Estimated by a model fitted to DFT

Within estimated r2SCAN+rVV10, F-43m ZnSe(110) on R-3m RbHoO2(10-11) is found to have a work of interfacial separation of 0.74 J/m².
Within estimated r2SCAN+rVV10, Pnma PtGe(001) on I41/amd Mo2N(001) is found to have a work of interfacial separation of 2.49 J/m².